compound  space group  method  remark  result
La2PtRh3Sb4  P-4m2  ML-r²SCAN  -  energy of formation -0.95 eV/atom
Si0.81Mg0.19O1.12N0.46 glass  -  ML-r2SCAN+rVV10  a learned potential made the glass  density 2.66 g/cm³
Te66Sn23P11 glass  -  ML-r2SCAN+rVV10  a learned potential made the glass  Young's modulus 22.6 GPa
tetragonal Cu2LiS4Sb (102)  I-4  ML-r²SCAN  -  surface energy 0.39 J/m2